Estimates, from a fitted model

ML-estimated volume per atom [Å³/atom]
Ba3Nb6Ge10 21
ZrSe$_2$O$_8$ 13.4
In5HgCH3Br2Cl2 (C2/c) 23
Nb$_{0.19}$Hf$_{0.5}$N$_{0.81}$Se$_{1.5}$ 21
CoH$_8$O$_4$Cl$_2$ 10.4
Cs$_{0.7}$Rb$_{0.3}$Br 40
IBi$_3$O$_8$ 14.5
CdH$_5$C$_6$S$_2$Br$_2$ 15.3
Ba0.94Eu0.06ZrO3 14.8
RbP4BrO6 18.1
MnVP$_2$O$_9$ 12.0
AgMo$_3$P$_{2.97}$As$_{0.03}$O$_{16}$ 13.0
AgNa$_2$I$_3$ 34
Ba2TiSe2ClO7F 16.9
Fe$_{3.96}$Ca$_{0.04}$Ni$_3$P$_6$O$_{24}$ 11.0
rubidium lithium bromide Rb$_{2}$LiBr$_{3}$ 34